Surrogate-model predictions

- orthorhombic TlF3(010)/orthorhombic RbO(011) junction: ML-r²SCAN+rVV10 interface separation energy 1.3 J/m^2
- Cu3Au(111)/calcium hexaboride-type LaB6(111) interface: ML-r²SCAN+rVV10 (remark: this method has passed no lab check, and failed one on pairs that react) work of interfacial separation per unit area 1.7 J/m^2
- rhombohedral GaF3(0001)/rhombohedral NaBiO3(0001) junction: ML-r²SCAN+rVV10 interface separation energy 0.4 J/m^2
- Hf(0001)/rhenium diboride-type ReB2(11−20) interface: ML-r²SCAN+rVV10 (remark: this method has passed no lab check, and failed one on pairs that react) work of interfacial separation per unit area 5.4 J/m^2
- monoclinic Y2Si2O7(110)/tetragonal LaOF(100) junction: ML-r²SCAN+rVV10 interface separation energy 1.5 J/m^2
- Ca(111)/GeO2(100) (rutile type) interface: ML-r²SCAN+rVV10 (remark: this method failed a lab check: a work of adhesion's change between two substrates) work of interfacial separation per unit area 2.5 J/m^2
- Pm-3m BaNbO3(110) on C2/c ZrMo2O8(001): ML-r²SCAN+rVV10 (remark: this method failed a lab check: work of separation) interface separation energy 2 J/m^2
- orthorhombic Ag2SiO3(001)/cubic ZrO2(111) junction: ML-r²SCAN+rVV10 interface separation energy 0.6 J/m^2
- half-Heusler VFeSb(110)/double perovskite Ca3WO6(010) junction: ML-r²SCAN+rVV10 interface separation energy 1.9 J/m^2
- monoclinic TaSe3(10-1)/rock-salt LiI(110) junction: ML-r²SCAN+rVV10 (remark: this method failed a lab check: work of separation) interface separation energy 0.2 J/m^2
- Zr(0001) on Nb-ended NbB2(0001) (aluminium diboride structure): ML-r²SCAN+rVV10 (remark: this method has passed no lab check, and failed one on pairs that react) work of interfacial separation per unit area 4.6 J/m^2
- rhombohedral CaPtF6(11-20)/rhombohedral CaSnF6(11-20) junction: ML-r²SCAN+rVV10 interface separation energy 1.2 J/m^2